Ba$_{6}$ScGa(BO$_{3}$)$_{6}$ (space group R$\bar{3}$) was studied in ML-r²SCAN, where its static dielectric constant equals 11.5.
Ba2Mn2O5 (space group P1) was studied in ML-HSE06, where its static dielectric constant equals 17.4.
B3AsSe2 (space group R3m) was studied in ML-r²SCAN, where its static dielectric constant equals 7.8.
Within ML-r2SCAN and r2SCAN+rVV10, Ba2UCu2Ge2Te7 (space group P-1) is found to have a static dielectric constant of 21.9.
Mg$_{2}$(AsO$_{4}$)(OH) (space group P$\bar{1}$) was studied in ML-r²SCAN, where its static dielectric constant equals 6.49.
the scandium gallium nitride Sc$_{4}$GaN$_{5}$ (space group P6$_{3}$mc) was studied in ML-r²SCAN, where its static dielectric constant equals 24.7.
CA2 (CaAl$_{4}$O$_{7}$) (space group I4$_{1}$/a) was studied in ML-r²SCAN, where its static dielectric constant equals 9.0.
Within ML-r2SCAN and PBEsol, GdYS3 (space group Pnma) is found to have a static dielectric constant of 21.5.